Formula, Space group, Functional, Magnetic moment [Bohr magnetons per atom]
Sc3CrO6, "Ibca, No. 73", ML-r2SCAN+U, 0.001